Predictions of a model fitted to DFT (not calculations):

compound; symmetry; case; theory; energy to exchange two nearby atoms [eV]
NdNi2Sb2; P4/nmm; single Ni ↔ Sb site swap, charge: 0; ML-DFT-r2SCAN; 2.8
HoPtIn; P-62m; single Ho ↔ Pt site swap, charge: 0; ML-DFT-r2SCAN; 3.1
Sr2TaO2; I4/mmm; single Ta ↔ Sr site swap, charge: 0; ML-DFT-r2SCAN; 5.5
Pr4Co3O10; P21/c; Co and Pr on each other's sites, charge: 0; ML-r2SCAN+U; 3.6
Li2PtMo; F-43m; Li and Pt on each other's sites, charge: 0; ML-DFT-r2SCAN; 1.3
Co8As7N; F-43m; single As ↔ Co site swap, charge: 0; ML-DFT-r2SCAN; 3.0
Al2VO4; P21/m; single V ↔ O site swap, charge: 0; ML-DFT-r2SCAN; 9.9
TiRhSn; P-62c; single Rh ↔ Sn site swap, charge: 0; ML-DFT-r2SCAN; 2.0
NbPNCl7; P21/c; single Cl ↔ N site swap, charge: 0; ML-r2SCAN+rVV10; 3.0
La5Ge2Bi; I4/mcm; single Bi ↔ Ge site swap, charge: 0; ML-DFT-r2SCAN; 0.3
CeNiBi2Ir; Fddd; single Ni ↔ Bi site swap, charge: 0; ML-DFT-r2SCAN; 2.3
K3Na5Zn10Bi6; P21/m; single Na ↔ K site swap, charge: 0; ML-r2SCAN+rVV10; 0.1